These calculated values have been blurred a little, so none is exact

Calculations on the H_i defect paired with the H interstitial at nearest-neighbour distance in wurtzite BeO in P63mc with approximate HSE06 yield a transition level above valence band (0/-2) of 6.95 eV.
With approximate HSE06, we obtain for Au on the Si sublattice in the first coordination shell of the B-on-Si substitution in diamond cubic Si a ε(-1/-2) above the valence band maximum of 0.84 eV.
Calculations on Si occupying one Al site directly beside a single Sr atom replacing La in rhombohedral LaAlO3 in R-3c with approximate HSE06 yield an energy of the +1/0 transition above the valence band top of 0.23 eV.
Calculations on Sc on the Mg sublattice in the first coordination shell of one H atom in an interstitial position in rock-salt MgO with approximate HSE06 yield a +2/0 thermodynamic level (from VBM) of 4.43 eV.